Task: estimate the ML-HSE06 with spin–orbit coupling result for Al0.0625Ga0.9375N/In0.125Al0.875N on ZnO(0001) (remark: this method failed a lab check).
Answer: hole barrier from the first layer into the second 0.37 eV